Machine-learning estimates.

Calculations on amorphous Si66La19Al15 oxynitride with 41% N with ML-r2SCAN with HSE06's shift (remark: a learned potential made the glass; this method failed a lab check) yield an estimated Tauc bandgap E_g of 4.9 eV.

Calculations on amorphous Nb2O5–TiO2–Ta2O5 (31.3 mol% Nb2O5, 63.9 mol% TiO2, 4.8 mol% Ta2O5) with ML-r2SCAN with HSE06's shift (remark: a learned potential made the glass; this method failed a lab check) yield an estimated Tauc bandgap E_g of 4.1 eV.